Surrogate-model predictions

| formula | method | remark | result |
|---|---|---|---|
| K(110) in contact with Bi2O3(−101) | surrogate r2SCAN+rVV10 | this method failed a lab check: a work of adhesion's change between two substrates | separation work 0.65 J/m^2 |
| WSi2(001)/ScS(100) | surrogate r2SCAN+rVV10 | - | ideal work of separation (W_sep) 1.87 J/m^2 |